Output of a DFT surrogate for possibly hypothetical materials (not simulated directly)

Within ML-r2SCAN+rVV10 with HSE06 band edges, Rb2PtCl6 (100) (Fm-3m) with a MoO2 (100) (P42/mnm) overlayer, coincidence cell 3 (remark: this method failed a lab check) is found to have an electron barrier height of 2.14 eV.